Calculated results with some random noise added

{"formula": "ordered Hf0.5Zr0.5O2", "sg": "Pc", "case": "point defect V_O, ordered alloy phase", "xc": "approximate HSE06 hybrid DFT", "acceptor level (-1/0) below Ec [eV]": 0.59}
{"formula": "IGZO", "sg": "P2/m", "case": "F_O-Li_Zn associate, ordered alloy phase", "xc": "approximate HSE06 hybrid DFT", "double donor level (+1/+2) above Ev [eV]": -0.52}
{"formula": "beta-Ga2O3", "sg": "C2/m", "case": "C on O's site next to In on Ga's site", "xc": "approximate HSE06 hybrid DFT", "double acceptor level (-2/-1) above Ev [eV]": 3.64}
{"formula": "4H-SiC", "sg": "P63mc", "case": "Mg on Si's site next to interstitial F", "xc": "approximate HSE06 hybrid DFT", "pair binding energy for Mg_Si (q = -1) + F_i (q = +1) -> (Mg_Si–F_i) (q = 0) (positive if bound) [eV]": 1.91}
{"formula": "wurtzite aluminum nitride", "case": "platinum diffusing interstitially, charge state 0", "xc": "approximate r2SCAN meta-GGA", "migration energy for two-dimensional diffusion in the (0 0 1) plane [eV]": 1.29}
{"formula": "diamond cubic silicon", "case": "B_Si-O_i associate", "xc": "approximate HSE06 hybrid DFT", "pair binding energy for B_Si (q = -1) + O_i (q = 0) -> (B_Si–O_i) (q = -1) (positive if bound) [eV]": -0.24}
{"formula": "c-boron nitride", "case": "C_B-Si_B associate", "xc": "approximate HSE06 hybrid DFT", "pair binding energy for C_B (q = +1) + Si_B (q = +1) -> (C_B–Si_B) (q = +2) (positive if bound) [eV]": -0.75}
{"formula": "monoclinic hafnium dioxide", "case": "arsenic diffusing interstitially, charge state -1", "xc": "approximate HSE06 hybrid DFT", "migration energy for two-dimensional diffusion in the (1 0 0) plane [eV]": 1.87}
{"formula": "α-Al2O3", "sg": "R-3c", "case": "F on O's site next to Ge on Al's site", "xc": "approximate HSE06 hybrid DFT", "pair binding energy for F_O (q = +1) + Ge_Al (q = +1) -> (F_O–Ge_Al) (q = +2) (positive if bound) [eV]": -0.38}
{"formula": "sinoite (disilicon dinitride oxide)", "case": "Al_Si-H_i associate", "xc": "approximate HSE06 hybrid DFT", "pair binding energy for n-type limit, EF = Ec (positive if bound) [eV]": -0.6}
{"formula": "low quartz (silicon dioxide)", "case": "N_O-H_i associate", "xc": "approximate HSE06 hybrid DFT", "pair binding energy for N_O (q = 0) + H_i (q = +1) -> (N_O–H_i) (q = +1) (positive if bound) [eV]": 1.12}
{"formula": "rutile titania", "case": "bromine diffusing interstitially, charge state +1", "xc": "approximate r2SCAN meta-GGA", "3D migration barrier [eV]": 1}
{"formula": "zinc-blende ZnTe", "case": "bromine diffusing interstitially, charge state +1", "xc": "approximate r2SCAN meta-GGA", "remark": "The final single points moved r2SCAN's barrier by -0.15 eV, so it depends on the k-points, or on which electronic state a run finds", "3D migration barrier [eV]": 0.5}
{"formula": "Mo", "sg": "Im-3m", "case": "Ti migration by the vacancy mechanism, bcc, on Mo's site, paired with a vacancy of Mo", "xc": "approximate r2SCAN meta-GGA", "3D migration barrier [eV]": 1.48}
{"formula": "cubic yttrium(III) oxide", "case": "F_O-Hf_Y associate", "xc": "approximate HSE06 hybrid DFT", "pair binding energy for F_O (q = +1) + Hf_Y (q = +1) -> (F_O–Hf_Y) (q = +2) (positive if bound) [eV]": -0.36}
{"formula": "LaAlO3", "sg": "R-3c", "case": "P migration by the interstitial mechanism, rhombohedral, charge +5", "xc": "approximate HSE06 hybrid DFT", "remark": "r2SCAN's barrier changed by +0.54 eV from the smaller supercell to the larger, so it may not be converged in the cell's size", "3D migration barrier [eV]": 1.68}
{"formula": "cubic gallium(III) arsenide", "case": "As_Ga-C_As associate", "xc": "approximate HSE06 hybrid DFT", "pair binding energy for EF = Ev + Eg/2 (positive if bound) [eV]": 0.32}
{"formula": "2H-tungsten disulphide", "sg": "P63/mmc", "case": "point defect Re_W", "xc": "approximate HSE06 hybrid DFT", "remark": "the donor level of Re_W is probably too deep", "donor level (0/+1) above Ev [eV]": 1.32}
{"formula": "wurtzite gallium(III) nitride", "sg": "P63mc", "case": "Fe_Ga-V_N associate", "xc": "approximate HSE06 hybrid DFT", "double donor level (+1/+2) above Ev [eV]": 0.56}
{"formula": "B3 aluminum arsenide", "case": "Si_Al-Si_Al associate", "xc": "approximate HSE06 hybrid DFT", "transition level (0/+2) above Ev [eV]": 1.91}
{"formula": "molybdenite (molybdenum(IV) sulfide)", "sg": "P63/mmc", "case": "F_S-V_S associate", "xc": "approximate HSE06 hybrid DFT", "pair binding energy for F_S (q = 0) + V_S (q = 0) -> (F_S–V_S) (q = 0) (positive if bound) [eV]": 0.19}
{"formula": "bixbyite indium sesquioxide", "case": "Al_In-C_O associate", "xc": "approximate HSE06 hybrid DFT", "pair binding energy for neutral pair from neutral constituents (positive if bound) [eV]": 0.94}
{"formula": "diamond-cubic germanium", "case": "sulfur diffusing interstitially, charge state 0", "xc": "approximate r2SCAN meta-GGA", "3D migration barrier [eV]": 1.5}
{"formula": "zincite (zinc(II) oxide)", "case": "N_O-S_O associate", "xc": "approximate HSE06 hybrid DFT", "remark": "N_O–S_O can rearrange into a lower defect", "pair binding energy for N_O (q = -1) + S_O (q = 0) -> (N_O–S_O) (q = -1) (positive if bound) [eV]": 0.08}
{"formula": "rutile stannic oxide", "case": "sodium diffusing interstitially, charge state +1", "xc": "approximate r2SCAN meta-GGA", "migration energy along [0 0 1] [eV]": 0.16}
{"formula": "baddeleyite (zirconium oxide)", "case": "La_Zr-La_Zr associate", "xc": "approximate HSE06 hybrid DFT", "remark": "the host may rearrange around La_Zr–La_Zr(0)", "pair binding energy for La_Zr (q = 0) + La_Zr (q = 0) -> (La_Zr–La_Zr) (q = 0) (positive if bound) [eV]": 0.73}
{"formula": "HfSiO4", "sg": "I41/amd", "case": "vacancy of O next to a vacancy of Si", "xc": "approximate HSE06 hybrid DFT", "remark": "the host may rearrange around v_O–v_Si(+1); v_O–v_Si can rearrange into a lower defect; v_Si can rearrange into a lower defect", "pair binding energy for V_O (q = +2) + V_Si (q = -1) -> (V_O–V_Si) (q = +1) (positive if bound) [eV]": 3.98}
{"formula": "zinc-blende ZnS", "sg": "F-43m", "case": "vacancy of S next to interstitial H", "xc": "approximate HSE06 hybrid DFT", "transition level (+1/+3) above Ev [eV]": -0.07}
{"formula": "zirconium orthosilicate", "sg": "I41/amd", "case": "Al_Si-F_O associate", "xc": "approximate HSE06 hybrid DFT", "pair binding energy for Al_Si (q = -1) + F_O (q = +1) -> (Al_Si–F_O) (q = 0) (positive if bound) [eV]": 0.81}
{"formula": "MgO", "sg": "Fm-3m", "case": "B on Mg's site next to N on O's site", "xc": "approximate HSE06 hybrid DFT", "remark": "some electrons of B_Mg(-2) may be the host's own", "pair binding energy for n-type limit, EF = Ec (positive if bound) [eV]": 2.08}